Q: What does ML-r2SCAN give for BiCaO4 (space group I4_1md)?
A: The bulk modulus is 105 GPa.

Task: estimate the ML-r2SCAN result for Fe9BeAl17 (space group I4mm).
Answer: bulk modulus 126 GPa

Q: What does ML-r²SCAN+U give for Ca2Mn3O8 (space group P2/c)?
A: The bulk modulus is 142 GPa.

Q: What does ML-r2SCAN give for SrAu3Ge (space group P4/nmm)?
A: The bulk modulus is 80 GPa.

Task: estimate the ML-PBEsol result for Y2AgSi2 (space group P4/mbm).
Answer: bulk modulus 92 GPa

Q: What does ML-r2SCAN give for V15RuB16 (space group Pm)?
A: The bulk modulus is 294 GPa.

Task: estimate the ML-r²SCAN+rVV10 result for Zn8Bi3Sb13 (space group P1).
Answer: bulk modulus 46 GPa

Task: estimate the ML-r2SCAN result for Sc5Zn5Bi6Pd6Pb6 (space group P6_3/mcm).
Answer: bulk modulus 72 GPa

Q: What does ML-r2SCAN give for AgReMoTeO8 (space group P2/c)?
A: The bulk modulus is 37 GPa.

Task: estimate the ML-r²SCAN+rVV10 result for C28H30N4O14S2 (space group P-1).
Answer: bulk modulus 17 GPa

Q: What does ML-r²SCAN+rVV10 give for NaCeP2Se6 (space group P2_1/c)?
A: The bulk modulus is 27 GPa.

Task: estimate the ML-r2SCAN result for YMg3Pd (space group P2_1/m).
Answer: bulk modulus 55 GPa

Q: What does ML-r²SCAN+rVV10 give for Po4GePbSe4S4 (space group P-31m)?
A: The bulk modulus is 34 GPa.

Task: estimate the ML-r²SCAN+rVV10 result for Hf7Ta7Ga7B7C (space group Cmcm).
Answer: bulk modulus 189 GPa

Q: What does ML-r2SCAN give for Hf3Nb6Zn16Re3Ir2 (space group Immm)?
A: The bulk modulus is 167 GPa.

Q: What does ML-r²SCAN+rVV10 give for VGa10Se16S2 (space group Cmcm)?
A: The bulk modulus is 28 GPa.